Machine-learning estimates, not calculations

Fm-3m CaS(100) on P-62m SrP(10-10)
functional: surrogate r2SCAN+rVV10
W_sep: 0.81 J/m^2

ScGe(010) (Cmcm)/TaAs(001) (I41md) interface
functional: surrogate r2SCAN+rVV10
W_sep: 3.26 J/m^2

Ti5Si3(10-10) (P63/mcm)/Mo3Ge(100) (Pm-3n) interface
functional: surrogate r2SCAN+rVV10
W_sep: 4.39 J/m^2

Nb5Se4(110) (I4/m)/HfC(100) (Fm-3m) interface
functional: surrogate r2SCAN+rVV10
W_sep: 1.52 J/m^2

LiZn(110) (Fd-3m)/Tm(10-11) (P63/mmc) interface
functional: surrogate r2SCAN+rVV10
W_sep: 2.02 J/m^2

B6O(0001) (R-3m)/YNiSb(100) (F-43m) interface
functional: surrogate r2SCAN+rVV10
W_sep: 2.54 J/m^2

R32 Ni3S2(01-12) on Pm-3m KZnF3(110)
functional: surrogate r2SCAN+rVV10
remark: this method failed a lab check: work of separation
W_sep: 0.81 J/m^2

Pmc21 AlGaN2(100) [wurtzite (11-20)] on P-62m CaP(10-10)
functional: surrogate r2SCAN+rVV10
W_sep: 1.56 J/m^2

P63/mmc V2AlC(0001) on Im-3m Mo(111)
functional: surrogate r2SCAN+rVV10
W_sep: 4.6 J/m^2

Na(100) (Im-3m)/SrAs(10-10) (P-62m) interface
functional: surrogate r2SCAN+rVV10
remark: this method failed a lab check: work of separation
W_sep: 0.74 J/m^2

Cu(100) (Fm-3m)/ZnAl2O4(100) (Fd-3m) interface
functional: surrogate r2SCAN+rVV10
remark: this method failed a lab check: work of separation
W_sep: 1.59 J/m^2

CeO2(111) with an Al(111) overlayer
functional: surrogate r2SCAN+rVV10
remark: this method failed a lab check: a work of adhesion's change between two substrates
W_sep: 1.8 J/m^2

K-ended KMgF3(001) with a Ba(110) overlayer
functional: surrogate r2SCAN+rVV10
remark: this method failed a lab check: a work of adhesion's change between two substrates
W_sep: 0.25 J/m^2

Fm-3m LiF(100) on Pnma SrZrO3(001)
functional: surrogate r2SCAN+rVV10
W_sep: 0.59 J/m^2

Sr2Si(100) (Pnma)/TbN(100) (Fm-3m) interface
functional: surrogate r2SCAN+rVV10
W_sep: 0.76 J/m^2

Hf3Si2(110) (P4/mbm)/HfRu(100) (Pm-3m) interface
functional: surrogate r2SCAN+rVV10
W_sep: 5.49 J/m^2

Zr(0001) (P63/mmc)/BaSiO3(001) (P212121) interface
functional: surrogate r2SCAN+rVV10
remark: this method failed a lab check: work of separation
W_sep: 1.31 J/m^2

TiAl3(001) (I4/mmm)/Mg(0001) (P63/mmc) interface
functional: surrogate r2SCAN+rVV10
W_sep: 2.21 J/m^2

Pt(100) (Fm-3m)/InP(111)B (F-43m) interface
functional: surrogate r2SCAN+rVV10
remark: this method failed a lab check: work of separation
W_sep: 3.35 J/m^2

ScB12(110) (Fm-3m)/BaPd(010) (Cmcm) interface
functional: surrogate r2SCAN+rVV10
W_sep: 2.2 J/m^2

P4/mmm TiAl(110) on Fm-3m MgO(100)
functional: surrogate r2SCAN+rVV10
remark: this method failed a lab check: work of separation
W_sep: 0.66 J/m^2

NbIr3(100) (Pm-3m)/LaN(100) (Fm-3m) interface
functional: surrogate r2SCAN+rVV10
remark: this method failed a lab check: work of separation
W_sep: 3.83 J/m^2

SrZrO3(110) (Pm-3m)/CdS(11-20) (P63mc) interface
functional: surrogate r2SCAN+rVV10
W_sep: 0.69 J/m^2

Ca3SiO(110) (Pnma)/Bi2O3(010) (P21/c) interface
functional: surrogate r2SCAN+rVV10
W_sep: 1.04 J/m^2